Machine-learning estimates, not calculations

[estimated HSE06] α-quartz SiO2, complex of Ag on the Si site and Al on the Si site: pair binding energy at total charge -3 = -1.17 eV
[ML-estimated HSE06] 4H-SiC (space group P63mc), Ge_C-Mo_Si complex: equilibrium binding energy at the conduction band's bottom = 0.3 eV
[ML-predicted HSE06] diamond cubic Si (space group Fd-3m), one Co atom in place of a host Si atom and one Al atom in place of a host Si atom side by side: pair binding energy at total charge 0 = 0.81 eV
[surrogate HSE06] polar orthorhombic HfO2, Cu_i defect in the first coordination shell of the Si-on-O substitution: binding energy (positive if they attract) (Si_O(-2) + Cu_i(+1) → Si_O–Cu_i(-1)) = 1.51 eV
[surrogate HSE06] wurtzite GaN (space group P63mc), interstitial Cl next to interstitial vanadium (V, which isn't a vacancy): association energy (positive if bound) for Clᵢ⁺ + vanadiumᵢ³⁺ → (Clᵢ-vanadiumᵢ)⁴⁺ = -0.84 eV
[surrogate HSE06] α-Al2O3, complex of Ba at an Al site and substitutional Be on the Al sublattice: neutral complex dissociation energy = 1.79 eV